Formula & Space group & Theory & Drude plasma frequency [eV] \\
\hline
Ca4Al3 & R-3m & ML-r2SCAN & 2.77 \\